Output of a DFT surrogate for materials that may not exist.

[ML-r²SCAN+rVV10] HgZnMn2Te4 (P-1): shear modulus = 12.8 GPa